Rough figures, taken from calculations and perturbed at random

approximate HSE gives substitutional Zn on the Al site complexed with substitutional Ti on the Al site in α-aluminum(III) oxide (R-3c) a binding energy (positive if they attract) (Fermi level at the valence band's top) of -0.21 eV.
approximate HSE gives substitutional N on the C site complexed with substitutional F on the C site in 4H-carborundum a binding energy (positive if they attract) (F_C(+1) + N_C(+1) → F_C–N_C(+2)) of -0.21 eV.